# A fitted model's guesses for materials that may not exist (not simulated directly)

Calculations on a (331)-oriented surface of SnHfF6 in Fm-3m (from the bulk band edges) with ML-HSE06 yield an IP of 8.07 eV.
With ML-HSE06, we obtain for a (101)-oriented surface of SrZr5O11 in P2_1/c (from the bulk band edges) an IP of 7.45 eV.
With ML-r²SCAN+U, we obtain for a (31-2)-oriented surface of ZnCu4O5 in C2/m (from the bulk band edges) an IP of 5.30 eV.
With ML-HSE06, we obtain for a (010)-oriented surface of In2Sb2O5Cl2 in P-1 (from the bulk band edges) an IP of 7.53 eV.
With ML-HSE06, we obtain for the (100) surface of Zn2AsO5 in Imm2 (from the bulk band edges) an IP of 8.14 eV.
Calculations on a (110)-oriented surface of In2CdO4 in Fd-3m (from the bulk band edges) with ML-r²SCAN+rVV10 yield an IP of 6.42 eV.
With ML-r2SCAN, we obtain for a (10-1)-oriented surface of Sr2PdRhO6 in C2/m (from the bulk band edges) an IP of 5.27 eV.
Calculations on a (100)-oriented surface of CaC2O5 in P2_1/c (from the bulk band edges) with ML-r2SCAN yield an IP of 7.64 eV.
Calculations on a (013)-oriented surface of SrTb2O4 in Pnma (from the bulk band edges) with ML-HSE06 (remark: 4f levels left out) yield an IP of 6.01 eV.
Calculations on a (01-18)-oriented surface of MgBeS2 in R3m (from the bulk band edges) with ML-HSE06 yield an IP of 6.61 eV.
With ML-r²SCAN+rVV10, we obtain for a (101)-oriented surface of lanthanum sulfide in Pnma (from the bulk band edges) an IP of 5.20 eV.
Calculations on the (100) surface of SiF4 in F-43m (from the bulk band edges) with ML-HSE06 yield an IP of 11.76 eV.